Surrogate-model predictions

surrogate r2SCAN gives La(i) in charge state +3 in SnO (space group P4/nmm) (tetragonal) an energy barrier for diffusion (excluding formation) of 1.13 eV.
surrogate r2SCAN predicts that the Al interstitial in charge state -1 in C (diamond-cubic) has an activation energy for migration of 2.64 eV.
surrogate r2SCAN predicts that the Ca_Si–V_Si complex carrying total charge 0 in SiC (4H) has a rate-limiting migration barrier of 5.16 eV.
ML-predicted r2SCAN gives Nb migration by the interstitial mechanism in AlAs (space group F-43m) (zinc-blende, charge +1) a migration barrier of 1.63 eV.
estimated r2SCAN predicts that the +2 state of Re_i in WSe2 (space group P63/mmc) (bulk 2H) has a long-range migration barrier of 1.52 eV.
estimated r2SCAN predicts that diffusing Cr interstitials [+1] in ZnSe (space group F-43m) (zinc-blende) has a migration enthalpy of 0.42 eV.
surrogate HSE06 predicts that migration of interstitial Cd in InGaAs2 (space group P-4m2) (ordered zinc-blende, charge +2) has a long-range migration barrier of 0.7 eV.
ML-estimated r2SCAN gives vacancy-mediated boron diffusion in Ti (space group P63/mmc) (hcp, on Ti's site, paired with a vacancy of Ti) an energy barrier for diffusion (excluding formation) of 1.1 eV.
estimated r2SCAN predicts that substitutional Hf on the Cd sublattice diffusing with a Cd vacancy in charge state -2 in CdTe (zinc-blende) has an activation energy for migration of 1.37 eV.
estimated r2SCAN gives mobile interstitial Cl in the +1 charge state in La2O3 (space group P-3m1) (hexagonal) an energy barrier for diffusion (excluding formation) of 1.08 eV.
estimated HSE06 predicts that Ta_int(+5) in Cu2O (cuprite) has a hopping barrier for long-range diffusion of 1.14 eV.
ML-estimated HSE06 predicts that the Ni_Ga-V_Ga pair, q = -3 in Ga2O3 (β-phase) has a migration barrier of 1.94 eV.